Machine-learning estimates, not calculations

* D03-ordered Fe3Al(110) deposited on hexagonal Li3P(10-10): estimated r²SCAN+rVV10 (remark: this method failed a lab check: work of separation) work per unit area to separate the interface into two free surfaces 1.2 J/m²
* face-centered cubic Pd(110) deposited on rhombohedral RbHoS2(0001): estimated r²SCAN+rVV10 (remark: this method failed a lab check: work of separation) work per unit area to separate the interface into two free surfaces 0.5 J/m²
* cubic PdCu3(111) deposited on orthorhombic Ge2ON2(010): estimated r²SCAN+rVV10 (remark: this method failed a lab check: work of separation) work per unit area to separate the interface into two free surfaces 2 J/m²
* Cu3Au-type NbIr3(110) deposited on tetragonal FePt(001): estimated r²SCAN+rVV10 work per unit area to separate the interface into two free surfaces 5.4 J/m²
* hexagonal Ti2GaC(0001) deposited on delafossite PtCoO2(0001): estimated r²SCAN+rVV10 work per unit area to separate the interface into two free surfaces 7.3 J/m²
* β-Mn-type Mo3Al2C(110) deposited on trigonal Nd2O2Se(0001): estimated r²SCAN+rVV10 (remark: this method failed a lab check: work of separation) work per unit area to separate the interface into two free surfaces 1.6 J/m²
* Co-terminated CoSi(111)/Pt(001) interface: estimated r²SCAN+rVV10 (remark: this method has passed no lab check, and failed one on pairs that react) reversible work per unit area to separate the interface into two free surfaces 4.3 J/m²
* tetragonal Nb4O5(100) deposited on chalcopyrite AgAlTe2(101): estimated r²SCAN+rVV10 (remark: this method failed a lab check: work of separation) work per unit area to separate the interface into two free surfaces 1.7 J/m²
* hexagonal MgB2(10-10) deposited on monoclinic BaBiO3(001): estimated r²SCAN+rVV10 (remark: this method failed a lab check: work of separation) work per unit area to separate the interface into two free surfaces 3.3 J/m²
* tetragonal PdHg(101) deposited on orthorhombic YGe3(021): estimated r²SCAN+rVV10 work per unit area to separate the interface into two free surfaces 2.1 J/m²
* hexagonal NbN(10-10) deposited on tetragonal Ti4O5(100): estimated r²SCAN+rVV10 work per unit area to separate the interface into two free surfaces 2.8 J/m²
* cubic ZnS(110) deposited on hexagonal YCuO2(10-10): estimated r²SCAN+rVV10 work per unit area to separate the interface into two free surfaces 0.8 J/m²
* tetragonal WSi2(101) deposited on hexagonal Tm(0001): estimated r²SCAN+rVV10 work per unit area to separate the interface into two free surfaces 3.9 J/m²
* orthorhombic BiTi8O7(010) deposited on body-centered cubic Nb(100): estimated r²SCAN+rVV10 work per unit area to separate the interface into two free surfaces 2.5 J/m²
* Cu3Au-type VIr3(111) deposited on trigonal SrMg2N2(0001): estimated r²SCAN+rVV10 (remark: this method failed a lab check: work of separation) work per unit area to separate the interface into two free surfaces 2.2 J/m²
* P-4m2 AlInP2(100) [zincblende (110)] on Pnma Sr3SiO(100): estimated r²SCAN+rVV10 work per unit area to separate the interface into two free surfaces 1 J/m²